K2SnP2S6 (space group P-3)
functional: ML-r2SCAN+rVV10
remark: without LO-TO splitting
maximum zone-center phonon frequency (no LO-TO splitting): 574 cm-1

LiTlHTaO3 (space group C2)
functional: ML-r2SCAN and r2SCAN+rVV10
optical dielectric constant: 4.77

Al(111)/MoSSe monolayer (S side down) contact
functional: ML-r2SCAN+rVV10 with HSE06 band edges
remark: this method failed a lab check
n-type SBH: 0.28 eV

InTaF₆ (space group P2/c), (100) surface
functional: ML-r²SCAN
ionization energy: 6.89 eV

I4/mcm Hf2Ge(211) on Imma Zn2SnO4(010) [spinel (110)]
functional: ML-r2SCAN+rVV10 with HSE06 band edges
remark: this method failed a lab check
n-type SBH: -0.11 eV

Tl₃UBr₂Cl₆ (space group C2/m)
functional: ML-r2SCAN+rVV10
estimated energy gap: 1.43 eV

largely disordered Zr3Ni on amorphous HfO2 with 4.5 O/nm² between them
functional: ML-r²SCAN
remark: a learned potential made the glass
unrelaxed W_sep: 3.73 J/m²

amorphous SiO2/HfO2 with an oxide layer of Ho
functional: ML-r²SCAN
remark: a learned potential made the glass; this method failed a lab check; the HfO2 is largely crystalline
shift in threshold voltage: -0.340 V